Surrogate-model predictions

Compound; Functional; Remark; Work of separation [J/m²]
tetragonal RuO2(100) on a cubic CoAl(110) substrate; estimated r2SCAN+rVV10; -; 3.3
Ni(001)/rock salt-structured NbC(001) stack; estimated r2SCAN+rVV10; this method has passed no lab check, and failed one on pairs that react; 3.4